Estimated by a model fitted to DFT

| Compound | Symmetry | Case | Functional | Result |
|---|---|---|---|---|
| Si2N2O | Cmc21 | In_Si-Mn_i pair | ML-HSE06 | binding energy (positive if they attract) (between neutral defects) 4.13 eV |
| bulk hexagonal BN | - | nearest-neighbour pair of Si on the N sublattice and one In atom in place of a host B atom | surrogate HSE06 | pair binding energy at total charge +2 2.49 eV |
| 2H-WSe2 | P63/mmc | Te at a Se site beside a Ga_Se substitution | ML-HSE06 | complex binding energy for total charge -1 0.14 eV |
| monoclinic ZrO2 | - | W substituting for Zr and Ca at a site normally held by Zr on neighbouring sites | ML-HSE06 | energy released by the reaction Ca_Zr(-2) + W_Zr(+1) → Ca_Zr–W_Zr(-1) 0.62 eV |
| 4H-SiC | P63mc | N substituting for C adjacent to the Hf-on-Si substitution | ML-predicted HSE06 | charge-conserving binding energy for Hf_Si(0) + N_C(+1) → Hf_Si–N_C(+1) 0.56 eV |
| A-La2O3 | - | extra O atom between lattice sites with the W-on-La substitution as its nearest neighbour | estimated HSE06 | pair binding energy for a Fermi level at mid-gap 1.56 eV |
| wurtzite ZnO | P63mc | one Sn atom in place of a host Zn atom next to Sr at a site normally held by Zn | ML-HSE06 | binding energy (positive if they attract) (Sn_Zn(+1) + Sr_Zn(0) → Sn_Zn–Sr_Zn(+1)) -0.03 eV |
| wurtzite BeO | - | V_Be-K_i complex | ML-predicted HSE06 | binding energy (positive if they attract) (v_Be(+1) + K_i(+1) → v_Be–K_i(+2)) 0.61 eV |
| alpha-Al2O3 | R-3c | Ga on Al's site next to La on Al's site | ML-HSE06 | binding energy (positive if they attract) (Ga_Al(0) + La_Al(+1) → Ga_Al–La_Al(+1)) 0.19 eV |
| zinc-blende ZnSe | - | nearest-neighbor pair of iron at a zinc site and fluorine on the selenium site | ML-predicted HSE06 | binding energy with the Fermi level at the conduction band's bottom 0.49 eV |
| bixbyite In2O3 | - | Mg_In substitutional defect with the S-on-O substitution as its nearest neighbour | ML-HSE06 | binding energy (positive if they attract) (between neutral defects) 1.2 eV |
| rhombohedral LaAlO3 | R-3c | W replacing an Al atom beside Lu on the Al site | ML-predicted HSE06 | association energy for Lu_Al(0) + W_Al(0) → Lu_Al–W_Al(0) 0.12 eV |
| zinc-blende GaAs | - | In_Ga-W_Ga complex | ML-estimated HSE06 | reaction energy gain for In_Ga(0) + W_Ga(0) → In_Ga–W_Ga(0) 0.05 eV |
| SiGe, ordered as zinc blende (the real alloy is random) | - | Ge vacancy next to Zn on the Ge sublattice | ML-predicted HSE06 | neutral-state association energy 0.95 eV |
| fluorite CaF2 | - | Se occupying one F site with a single Hf atom replacing Ca as its nearest neighbour | surrogate HSE06 | equilibrium binding energy at the conduction band's bottom 0.61 eV |
| zircon-type ZrSiO4 | - | defect pair of Mg substituting for Zr and the vanadium interstitial | ML-predicted DFT-HSE06 | binding energy of the complex for Mg_Zr (q = -2) + vanadium_i (q = +1) -> (Mg_Zr-vanadium_i) (q = -1) (isolated defects minus complex) 1.49 eV |